Machine-learning estimates, not calculations

At the ML-predicted HSE level, the Li-Ta pair (Li_Hf–Ta_Hf) in polar orthorhombic hafnium dioxide (space group No. 29) (remark: shallow levels aren't counted) shows a transition level (3-/4-) above E_v of 5.66 eV.
According to estimated HSE, the Au-vacancy pair (Au_Si–v_C) in 3C-silicon carbide (space group No. 216) has a pair binding energy (energy cost of separating the pair) for E_F = E_v + E_g/2 of 3.5 eV.